Within ML-r²SCAN, LiTi4N5 (I4/m) is found to have a predicted band gap of 0.00 eV.

K₂SbAl₃O₆ (R-3m, rhombohedral) was studied in ML-PBEsol, where its bulk modulus equals 102 GPa.

The (110) surface plane of GeC (Cmcm, orthorhombic) was studied in an ML model of the study of adsorption in HSE06 (starting from r2SCAN's structures), where its adsorption energy of H by HSE06 equals -0.69 eV.

Within ML-PBEsol, Sc₄V₂Sn₃C₃ (C2/c, monoclinic) is found to have a bulk modulus of 120 GPa.

Within ML-r²SCAN, amorphous Ge₄₆As₇Te₄₀S₇ (remark: a learned potential made the glass) is found to have a static dielectric constant of 27.6.

The (110) surface plane of Co₂FeIn (Fm-3m, cubic) was studied in an ML model of the study of adsorption in HSE06+D4 (starting from r2SCAN+rVV10's structures), where its adsorption energy of CO by HSE06+D4 equals -2.15 eV.

the HfSn/AlGaAs₂(001) metal-semiconductor junction was studied in ML-r²SCAN, where its interface energy equals 0.34 J/m².

Within ML-r2SCAN+rVV10, monolayer PtSe2 on PdBi2 is found to have a unrelaxed work of separation of 0.43 J/m².

The (111) surface of CaNiSi2 (Cmcm) was studied in ML-r²SCAN, where its surface energy equals 1.22 J/m².

Within ML-r2SCAN+rVV10, C₈H₁₂FGdO₄S (P-1, triclinic) is found to have a mean electron mass of 16.5 electron masses.

Within ML-revTPSS, Ti₄AlC₂S (C2/m, monoclinic) is found to have an energy of formation of -1.03 eV per atom.

In₀.₁₂₅Al₀.₈₇₅As₀.₆₈₇₅P₀.₃₁₂₅/In₀.₀₆₂₅Al₀.₉₃₇₅As₀.₉₃₇₅Sb₀.₀₆₂₅, coherently strained to (001)-oriented GaAs was studied in ML-HSE06 + SOC (remark: this method failed a lab check), where its hole barrier from the first layer into the second equals -0.27 eV.